formula  space group  functional  plasma frequency [eV]
orthorhombic CuCaRhO4  Imma, No. 74  ML-r2SCAN+U  1.08